ErInSb [F4̄3m, no. 216] has an ML-estimated lattice parameter that is 4.59 Å. Bi₁.₅₄Sb₀.₄₆Te₄Pb [R3̄m, no. 166] has an ML-estimated lattice parameter that is 4.59 Å. GeTaTe [P4/nmm, no. 129] has an ML-estimated lattice parameter that is 3.50 Å. Nd3AgN [Pm-3m] has an ML-estimated lattice parameter that is 5.60 Å. HfSSe [P3̄m1, no. 164] has an ML-estimated lattice parameter that is 3.89 Å.